Rough figures, taken from calculations and perturbed at random

With approximate HSE06, we obtain for diffusion of interstitial Ag in boron nitride (space group F-43m) (zinc-blende, net charge 0, unpaired electrons: 1) a 3D migration energy barrier E_m of 3.24 eV.